Estimates, from a fitted model

# ML-estimated band gap [eV]
RbY$_{0.9}$As$_{0.1}$S$_2$, 3.4
Sr2Ti3NCl13, 2.9
EuPr$_2$Se$_4$, 1.4
CdSe0.23O0.77 (Cmc21), 1.5
Cr2PtSe4, 0.59
TlSnAsS$_4$, 1.9
SrKF$_3$, 10.3
NdH₂CSe₅, 2.3
GeC, 2.6
V4ZnSeO14, 2.3
Ba$_{1.007}$Te$_{0.2835}$Se$_{0.6615}$As$_{0.049}$ (F$\bar{4}$3m, cubic), 2.7
NiAl$_{0.2}$Rh$_{1.8}$Se$_4$, 0.29
Ba3Ga4Se9S3, 2.5
Gd$_{0.99}$Sb$_{0.01}$S$_3$, 2.1
RuO(SeO$_4$), 1.4
Hg$_2$Zr$_6$BCl$_{17}$, 1.7
CaK2SiO4, 5.5
Cs1.96NaLaTl0.04Cl6 (Fm-3m), 6.5
Sr$_2$OTe, 3.2
Li$_2$NiSi$_3$S$_8$, 2.4
Sc$_{1.85}$Bi$_{0.15}$Fe$_3$O$_8$ (P$\bar{1}$, triclinic), 1.8
Bi$_2$B$_2$H$_2$SO$_{10}$, 3.8
K$_2$CdSnS$_4$, 2.8
Tl$_2$PdS$_4$, 1.1
NaYSe$_2$, 3.2
Ca$_2$SnSe$_4$, 1.7
Zn$_3$(PSe$_4$)$_2$, 2.2
Ni(BiSe$_2$)$_2$, 0.21
SnS$_{1.68}$O$_{0.02}$Te$_{0.32}$, 1.5
AlYSe$_3$, 2.5
Sc2B(PO4)3, 6.6
GeLi$_2$MgS$_4$ (I$\bar{4}$, tetragonal), 3.5